{"formula": "Te (tellurium)", "sg": "P3_121", "case": "hydrogen interstitial defect", "xc": "ML-r²SCAN+rVV10 with HSE06 band edges", "remark": "further charges may be stable", "transition level above valence band (+1/0) [eV]": 0.53}
{"formula": "tin titanium indium zinc oxide glass (Ti/(Sn+Ti+In+Zn) = 0.24, In/(Sn+Ti+In+Zn) = 0.2, Zn/(Sn+Ti+In+Zn) = 0.09)", "xc": "ML-r²SCAN+rVV10", "remark": "a learned potential made the glass", "density [g/cm³]": 6.04}
{"formula": "GeSb2Se6", "sg": "C2/c", "xc": "ML-r²SCAN, without spin-orbit coupling, averaged at 300 K, over all directions", "mean hole mass [mₑ]": 0.97}
{"formula": "NaSmP2S6", "sg": "P21/c", "case": "temperature: 300", "xc": "ML-DFT-r2SCAN", "mean lattice thermal conductivity with one isotope of each element at 300 K by the Boltzmann equation in r2SCAN [W/(m K)]": 1.01}
{"formula": "AgIrS2", "sg": "P6_3/mmc", "xc": "ML-DFT-r2SCAN", "electronic permittivity": 10.7}
{"formula": "VBa on top of a-SiO2", "xc": "ML-DFT-r2SCAN", "remark": "a learned potential made the glass", "unrelaxed work of separation [J/m²]": 2.55}
{"formula": "P-3m1 PtS2(0001) on Cc Ga2Se3(010)", "xc": "ML-r²SCAN+rVV10 with HSE06 band edges", "valence offset (film less substrate) [eV]": -0.21}
{"formula": "CaPbCu2F8", "sg": "P4/mcc", "xc": "ML-r²SCAN+U", "predicted band gap [eV]": 2.71}
{"formula": "Au2TcHf", "sg": "Fm-3m", "case": "(110)-oriented surface", "xc": "ML-RPBE", "adsorption energy of H by RPBE [eV]": -0.44}
{"formula": "Sc(10-10)–1L PtSe2 interface", "xc": "ML-r²SCAN+rVV10", "unrelaxed work of separation [J/m²]": 5.25}
{"formula": "Ag(111)/SnO2(100) interface", "xc": "ML-r²SCAN+rVV10 with HSE06 band edges", "electron barrier [eV]": -0.56}
{"formula": "Ta5PtC4", "sg": "P6_3/mmc", "xc": "ML-DFT-r2SCAN", "shear modulus [GPa]": 139}